Throughout this document, values are a machine-learned model's estimates of what the named functional would produce, not calculations or measurements. Some random noise has been added.

Evaluating the work of separation for TiAl-ended antiperovskite-structured Ti₃AlN(001) covered first with 4.5e14 nitrogen atoms per square centimetre and then with Ta(110) (remark: not checked against measurements) with ML-estimated DFT-r2SCAN gives 2.95 J m-2.
[ML-estimated DFT-HSE06] The binding energy (positive if they attract) (between neutral defects) for the F–Nb complex (F_Si–Nb_i) in zinc-blende SiGe (chemically ordered alloy) is about 2.4 eV.
The relaxed separation work for paratellurite-structured TeO₂(101) covered first with boron at an areal density of 5.8 nm^-2 and then with Cu(111) (remark: not checked against measurements), according to ML-estimated DFT-r2SCAN, is 0.0 J m-2.
Note on substitutional Li on the Ge site adjacent to substitutional vanadium on the Si site in zinc-blende Si0.5Ge0.5 (atomically ordered alloy): association energy for neutral defects (isolated defects minus complex) with ML-estimated DFT-HSE06 is 2.6 eV.
Question: For an O_C-Coᵢ pair in 3C-silicon carbide, what is the binding energy Eb for neutral pair from neutral constituents (energy released on pairing) in ML-estimated DFT-HSE06? Answer: 1.8 eV.
As for Ta_In–Mg_In in indium phosphide, the pairing energy (isolated defects minus complex) for neutral pair from neutral constituents with ML-estimated DFT-HSE06 comes out at about 1.2 eV.
Next is W(110) on rock salt-structured ZrC(110) with oxygen at a dose of 6.4e14 cm^-2 where the two meet (remark: not checked against measurements), where ML-estimated DFT-r2SCAN puts the relaxed adhesion energy (work per area to split the interface, minimized over which surface keeps the impurity) at about 2.7 J m-2.
